YAgThTe4 in P31m | ML-DFT-r2SCAN | hole mass 0.66 m_e
AuNbP2O8 in C2/m, no. 12 | ML-DFT-r2SCAN | hole mass 11.9 m_e
Mg5SiSb2 in R-3m, no. 166 | ML-r²SCAN+rVV10 | hole mass 0.41 m_e
ordered NaSrSb0.5P0.5 in P4mm, no. 99 | ML-r²SCAN+rVV10 | hole mass 0.62 m_e
LiTl2PbBr5 in Cmc21 | ML-r²SCAN+rVV10 | hole mass 1.25 m_e
Bi8H20NiO4P2S4 in P2_1/c, no. 14 | ML-r²SCAN+rVV10 | hole mass 1.07 m_e
BaSrCdSb2 in Cmc21 | ML-r²SCAN+rVV10 | hole mass 0.36 m_e
Cs6Li3CeFe4F24 in Fm-3m | ML-r²SCAN+U | hole mass 48 m_e
CuRb3Te2 in R-3c, no. 167 | ML-r²SCAN+rVV10 | hole mass 8.2 m_e
Bi7ZrRb7Cs3F35 in Pm-3m, no. 221 | ML-DFT-r2SCAN | hole mass 1.16 m_e
SnRb6SeI6Br6 in P312, no. 149 | ML-r²SCAN+rVV10 | hole mass 7.1 m_e
C12K10Br3N3O2 in P-1, no. 2 | ML-r²SCAN+rVV10 | hole mass 12.6 m_e
TlSc7Ca7K11Br47 in P-31c, no. 163 | ML-r²SCAN+rVV10 | hole mass 8.7 m_e
rubidium niobate in P4_2/m, no. 84 | ML-DFT-r2SCAN | hole mass 5.1 m_e
Mo2NiFeCrBa2O12 in R3m, no. 160 | ML-DFT-r2SCAN | hole mass 13.0 m_e
TaLi4RbO5 in P1, no. 1 | ML-DFT-r2SCAN | hole mass 4.5 m_e
K2SeO3 in P-3, no. 147 | ML-r²SCAN+rVV10 | hole mass 4.4 m_e
MnPtF6 in P-1, no. 2 | ML-DFT-r2SCAN | hole mass 5.1 m_e
NiBO2 in I-42d, no. 122 | ML-r²SCAN+U | hole mass 4.3 m_e
AgSnO(BO3) in Pnma | ML-DFT-r2SCAN | hole mass 4.3 m_e
ScBiAg2S4 in P2/m, no. 10 | ML-DFT-r2SCAN | hole mass 0.34 m_e
InY3S6 in Pnnm, no. 58 | ML-DFT-r2SCAN | hole mass 1.21 m_e
LiNa3P2O7 in C222_1, no. 20 | ML-DFT-r2SCAN | hole mass 11.2 m_e
AuMgRbAs2 in Cmme, no. 67 | ML-r²SCAN+rVV10 | hole mass 0.63 m_e
ordered AlAs0.5P0.5 in P-4m2, no. 115 | ML-r²SCAN+rVV10 | hole mass 0.53 m_e
MnSb4O7 in P2_1, no. 4 | ML-r²SCAN+rVV10 | hole mass 7.3 m_e
UY3Na3S8 in R-3m, no. 166, carriers: holes | ML-HSE06 with spin-orbit coupling where it matters, averaged at 300 K, over all directions | mean hole mass in HSE06 7.9 mₑ
Au2Rb3K2Fr4Cl15 in P2_1, no. 4 | ML-r²SCAN+rVV10 | hole mass 12.3 m_e
NbTiInO6 in P4_2nm, no. 102 | ML-DFT-r2SCAN | hole mass 1.93 m_e
IrCoLi4O6 in C2, no. 5 | ML-r²SCAN+U | hole mass 5.6 m_e
IrY2MgO6 in P2_1/c, no. 14 | ML-DFT-r2SCAN | hole mass 5.1 m_e
CdYKBr6 in P-31c, no. 163 | ML-r²SCAN+rVV10 | hole mass 6.5 m_e